ML-r²SCAN predicts that the (102) surface of Sc3Ga2BiAsPt2 (P1) has a S adsorption energy (r2SCAN) of -2.29 eV. ML-RPBE predicts that the (11-20) surface of Ba2MgPd (R3m) has a H adsorption energy (RPBE) of -0.43 eV.